# Estimates from a network trained on simulations

- tetragonal Ti₃B₂ (P4/mbm): ML-r2SCAN mean linear CTE at 300 K 6.4 ppm/°C
- Ca2GeCN4 (P-1): ML-r2SCAN+rVV10, quasi-harmonic to first order mean linear thermal expansion coefficient at 300 K from r2SCAN 9.6 ppm/°C
- monoclinic CsV₃O₈ (P2₁/m): ML-r2SCAN, quasi-harmonic to first order mean linear thermal expansion coefficient at 300 K from r2SCAN 14.9 ppm/°C
- Ca6Mg2TaN7 (P-1): ML-r2SCAN mean linear CTE at 300 K 9.9 ppm/°C
- tetragonal Ba₃Hf₂O₇ (I4/mmm): ML-r2SCAN, quasi-harmonic to first order mean linear thermal expansion coefficient at 300 K from r2SCAN 8.3 ppm/°C
- BaSc2TeSe3 (Cmcm): ML-r2SCAN+rVV10, quasi-harmonic to first order mean linear thermal expansion coefficient at 300 K from r2SCAN 13.0 ppm/°C
- orthorhombic Be₂(BO₃)(OH) (Pbca): ML-r2SCAN, quasi-harmonic to first order mean linear thermal expansion coefficient at 300 K from r2SCAN 5.1 ppm/°C
- K3Mg2NpS6 (C2/m): ML-r2SCAN mean linear CTE at 300 K 19.0 ppm/°C
- cubic Fe₃Ga (Fm-3m): ML-r2SCAN, quasi-harmonic to first order mean linear thermal expansion coefficient at 300 K from r2SCAN 14.9 ppm/°C
- Sc6Al4Ge3C8 (P3m1): ML-r2SCAN, quasi-harmonic to first order mean linear thermal expansion coefficient at 300 K from r2SCAN 7.4 ppm/°C
- Ti4NbNi5 (P4/mmm): ML-r2SCAN, quasi-harmonic to first order mean linear thermal expansion coefficient at 300 K from r2SCAN 9.8 ppm/°C
- ScAlC3 (R-3m): ML-r2SCAN, quasi-harmonic to first order mean linear thermal expansion coefficient at 300 K from r2SCAN 6.8 ppm/°C
- V3Se (I4/mmm): ML-r2SCAN mean linear CTE at 300 K 9.6 ppm/°C
- hexagonal FeCu₃ (P6₃/mmc): ML-r2SCAN, quasi-harmonic to first order mean linear thermal expansion coefficient at 300 K from r2SCAN 15.0 ppm/°C
- Ba3Bi2MoO9 (P63/mmc): ML-r2SCAN, quasi-harmonic to first order mean linear thermal expansion coefficient at 300 K from r2SCAN 13.4 ppm/°C
- orthorhombic Rb₂KAlO₃ (Cmme): ML-r2SCAN, quasi-harmonic to first order mean linear thermal expansion coefficient at 300 K from r2SCAN 20.1 ppm/°C
- monoclinic Sr₁₂Lu₃Si₈Sn₄Ir₆ (P2₁/m): ML-r2SCAN, quasi-harmonic to first order mean linear thermal expansion coefficient at 300 K from r2SCAN 11.0 ppm/°C
- monoclinic CuV₂Te₄ (Pm): ML-r2SCAN, quasi-harmonic to first order mean linear thermal expansion coefficient at 300 K from r2SCAN 14.8 ppm/°C
- orthorhombic Y₃Se₄ (Amm2): ML-r2SCAN+rVV10, quasi-harmonic to first order mean linear thermal expansion coefficient at 300 K from r2SCAN 11.7 ppm/°C
- La6CoNi3Ge4 (Immm): ML-r2SCAN, quasi-harmonic to first order mean linear thermal expansion coefficient at 300 K from r2SCAN 11.8 ppm/°C
- tetragonal MgSiN₂ (P-4m2): ML-r2SCAN, quasi-harmonic to first order mean linear thermal expansion coefficient at 300 K from r2SCAN 3.4 ppm/°C
- orthorhombic SrGa₂Te₄ (Cccm): ML-r2SCAN mean linear CTE at 300 K 15.4 ppm/°C
- Ca3AsTe3 (C2): ML-r2SCAN, quasi-harmonic to first order mean linear thermal expansion coefficient at 300 K from r2SCAN 17.2 ppm/°C
- rhombohedral BaLa₂Ta₂SiO₁₁ (R-3): ML-r2SCAN, quasi-harmonic to first order mean linear thermal expansion coefficient at 300 K from r2SCAN 9.3 ppm/°C
- cubic PtGe (P2₁3): ML-r2SCAN mean linear CTE at 300 K 14.4 ppm/°C
- FrLi2Bi (Pmmn): ML-r2SCAN+rVV10, quasi-harmonic to first order mean linear thermal expansion coefficient at 300 K from r2SCAN 28.2 ppm/°C
- hexagonal UNb₃Zn₂Ge₁₅ (P6/mmm): ML-r2SCAN, quasi-harmonic to first order mean linear thermal expansion coefficient at 300 K from r2SCAN 12.1 ppm/°C
- rhombohedral GdZn₃Mg₉ (R32): ML-r2SCAN, quasi-harmonic to first order mean linear thermal expansion coefficient at 300 K from r2SCAN 18.2 ppm/°C
- tetragonal Al₈Ge (I4/mmm): ML-r2SCAN mean linear CTE at 300 K 19.4 ppm/°C
- Ta7S (I-43m): ML-r2SCAN, quasi-harmonic to first order mean linear thermal expansion coefficient at 300 K from r2SCAN 6.4 ppm/°C
- rhombohedral SrLaAsTe (R3m): ML-r2SCAN+rVV10, quasi-harmonic to first order mean linear thermal expansion coefficient at 300 K from r2SCAN 11.0 ppm/°C
- tetragonal MnPd (P4/mmm): ML-r2SCAN mean linear CTE at 300 K 12.7 ppm/°C